ML estimates:

When Sn₅RuMo₁₈O₃₆ (space group P1) is calculated with ML-r²SCAN+U, the bulk modulus is 76 GPa.